Approximate values from a learned model for known or invented materials (not calculations).

[ML-r2SCAN+rVV10 with HSE06 band edges] cubic Tm₂O₃(110)/rhombohedral Al₂O₃(112̄3) heterostructure, lattice match 2 (remark: 4f levels left out): valence offset (film less substrate) = 0.49 eV
[ML-r2SCAN+rVV10 with HSE06 band edges] R-3m NaLuS2(10-14) on Pmc21 ScAlN2(010) [wurtzite (10-10)]: valence offset (film less substrate) = -0.32 eV
[ML-r2SCAN+rVV10 with HSE06 band edges] I41/amd HfSiO4(100) on F-43m YNiSb(110): valence offset (film less substrate) = -4.86 eV
[ML-r2SCAN+rVV10 with HSE06 band edges] rhombohedral RbErO₂(0001)/orthorhombic RuAs₂(001) heterostructure (remark: 4f levels left out): valence offset (film less substrate) = -0.05 eV
[ML-r2SCAN+rVV10 with HSE06 band edges] tetragonal CoF₂(110)/tetragonal YPO₄(100) heterostructure: valence offset (film less substrate) = 1.46 eV
[ML-r2SCAN+rVV10 with HSE06 band edges] cubic BaF₂(111)/HfO₂(001) [Pbca] heterostructure, lattice match 2: valence offset (film less substrate) = -1.98 eV
[ML-r2SCAN+rVV10 with HSE06 band edges] cubic AgCl(100)/trigonal Si₃N₄(101̄0) heterostructure: valence offset (film less substrate) = 0.27 eV
[ML-r2SCAN+rVV10 with HSE06 band edges] orthorhombic BaBr₂(101)/trigonal Hf₂N₂S(0001) heterostructure: valence offset (film less substrate) = -1.65 eV